BaAu5Cd(110) (I-4m2, #119)
functional: ML-r2SCAN meta-GGA
COOH adsorption energy using the regularized-restored SCAN (r²SCAN) functional: -1.07 eV

V5MoRu2 (I4/mmm), (110) surface
functional: ML-r2SCAN meta-GGA
H2O adsorption energy using the regularized-restored SCAN (r²SCAN) functional: -0.87 eV